Surrogate-model predictions

4H-silicon carbide, W diffusing interstitially, singly positive by ML-predicted r²SCAN -> migration barrier 2.44 eV